These notes report only estimates from a machine-learned model of what the named methods would give, not calculations or measurements. Some random noise has been added.

For B substituting for Si in the interfacial region of TiB/Si(110) (remark: an idealized interface), surrogate r2SCAN gives the dopant segregation energy (positive if the dopant prefers the semiconductor interior to every interface site) as about -1.77 eV.
The surrogate r2SCAN prediction for the interface segregation energy of Be at a site normally held by Si at the buried interface of Ta2B-covered Si(001) (remark: an idealized interface) is -2.2 eV.
The surrogate r2SCAN number for the best-site segregation energy (interface minus semiconductor interior) of the Sc interstitial at the interface of Na on Ge(110) (remark: an idealized interface) is -2.6 eV.
Here the interface segregation energy for an interface between ZrN0.19O1.71 and SiGe3(001) containing one Bi atom in place of a host Si atom (remark: an idealized interface; a learned potential made the glass) is given by surrogate r2SCAN as -1.1 eV.
Surrogate r2SCAN | the C_Si substitutional defect at the junction of RuO2 and SiGe(001) (remark: an idealized interface) | segregation energy | -0.11 eV
Checked the surrogate r2SCAN best-site segregation energy (interface minus semiconductor interior) for one Fe atom in an interstitial position at an interface site in the Hf3Rh5/Ge(001) stack (remark: an idealized interface) and got -2.7 eV.
For the interfacial dopant segregation energy of the Co interstitial at the interface between CaGe and Si(110) (remark: an idealized interface), surrogate r2SCAN yields about -1.7 eV.
The surrogate r2SCAN prediction for the dopant segregation energy (best interface site relative to the semiconductor interior, negative if the interface is preferred) of the Os/Si(110) heterointerface hosting one Bi atom in place of a host Si atom (remark: an idealized interface) is about -0.5 eV.
In surrogate r2SCAN, the interfacial segregation energy (energy at the preferred interface site, taking the semiconductor interior as zero) associated with an interstitial Hf atom where LaCu2 meets Ge(110) (remark: an idealized interface) is about -3.05 eV.
The surrogate r2SCAN prediction for the segregation energy (negative when the best interface site is more stable than a site inside the semiconductor) of one S atom in an interstitial position at the interface that Si(001) forms with Nb (remark: an idealized interface) is -2.0 eV.
For Te on the Si sublattice at the buried interface of Ta3Au-covered Si(110) (remark: an idealized interface), the bulk-to-interface segregation energy at the surrogate r2SCAN level of theory is about -1.7 eV.
Surrogate r2SCAN puts the solute segregation energy (energy with the dopant at its preferred interface site less that with it in the semiconductor) for substitutional C at the boundary between Si(001) and a film of Ni4B3 (relaxed from COD 1510942) (remark: an idealized interface) at about -0.53 eV.
Result for the YZn (relaxed from COD 1541248)/Si(001) interface with Mg at a site normally held by Si (remark: an idealized interface), surrogate r2SCAN level, segregation energy (final minus initial energy as the dopant leaves the semiconductor interior for the best interface site): -2.5 eV.
Density functional theory with surrogate r2SCAN puts the interface segregation energy (lowest-energy interface site minus semiconductor bulk site) for an interface between Ca2N (relaxed from COD 2200084) and Si(111) containing C at a site normally held by Si (remark: an idealized interface) at -0.5 eV.
The predicted dopant segregation energy (best interface site relative to the semiconductor interior, negative if the interface is preferred) for an interface between Cu and Si(110) containing interstitial W (remark: an idealized interface), using surrogate r2SCAN, is -1.64 eV.
Q: What is the surrogate r2SCAN interfacial segregation energy for the Pd/Si(111) heterointerface hosting one Zr atom in an interstitial position (remark: an idealized interface)? A: about -1.77 eV.
What does surrogate r2SCAN give for the energy of segregation (dopant at the optimal interface site minus dopant in the semiconductor) of the NiAs (NiAs type)/Ge(001) interface with interstitial vanadium (remark: an idealized interface)? -3.4 eV.
Turning to substitutional Te on the Si site placed at the HfGe-on-Si(111) interface (remark: an idealized interface), the surrogate r2SCAN segregation energy (energy change on moving the dopant from inside the semiconductor to its most stable interface site) amounts to -1.8 eV.
